However they are worded, all statements below give machine-learned estimates of the named method's results, not calculations or measurements. Some random noise has been added.

Within the estimated HSE06 approximation, the complex binding energy (sum of the two neutral formation energies minus that of the neutral pair) for the first-neighbour pair formed by the Pd interstitial and P on a host lattice site in silicon takes the value about 0.5 eV.
Estimated HSE06 predicts the complex binding energy (sum of the two neutral formation energies minus that of the neutral pair) for a defect pair in Si with a substitutional vanadium atom next to an extra Li atom between lattice sites to be 1.0 eV.
As for germanium with Sr on the Ge sublattice sitting right next to a single Nb atom replacing Ge, the complex binding energy (sum of the two neutral formation energies minus that of the neutral pair) with estimated HSE06 comes out at 2.7 eV.
For a system consisting of an interstitial F atom added to a vacancy whose nearest neighbours include three In in silicon, the estimated HSE06 capture energy (drop in energy on adding one neutral interstitial to the neutral cluster) is 2.4 eV.
Turning to the defect in germanium made by adding a single Ni interstitial to a complex of one vacancy and one N on adjoining lattice sites, the estimated HSE06 attachment energy (one extra neutral interstitial joining a neutral cluster, positive if bound) amounts to about 2.7 eV.
[estimated HSE06] The pair stabilization energy (energy saved by combining two neutral defects into a neutral complex) for the Na interstitial and Co at a site normally held by Ge side by side in Ge is about 1.36 eV.
Modelling a pair of adjacent defects in SiGe, ordered as zinc blende (the real alloy is random) comprising Cd occupying one Si site and an extra Sc atom between lattice sites with estimated HSE06, one finds that the pair binding strength (energy by which the neutral pair lies below its separate neutral constituents) is about 2.2 eV.
Result for the 1NN complex of a single Na interstitial with a single Pd atom replacing Ge in Ge (Fd-3m) (remark: all defects neutral), estimated HSE06 level, defect-pair binding energy: about 1.35 eV.
Evaluating the total cluster binding energy for a vacant site bordered by one Zn and one S in substitutional positions in silicon (remark: all defects neutral) with estimated HSE06 gives 4.6 eV.
The estimated HSE06 functional places the overall binding energy for a vacancy decorated with one Ga and two Se on adjacent substitutional sites in silicon (remark: all defects neutral) at 6.9 eV.
System: the vacancy-centred Sb4V cluster in silicon with the H_i defect attached; functional: estimated HSE06; trap binding energy (last interstitial only, all species neutral, positive if trapped): 1.1 eV.
